Values estimated by a neural network for real and hypothetical materials.

Crystal, Symmetry, Theory, Solar absorptance α_s (opaque) [%]
La6CTe5, C2/m, ML-r2SCAN+rVV10, 64.5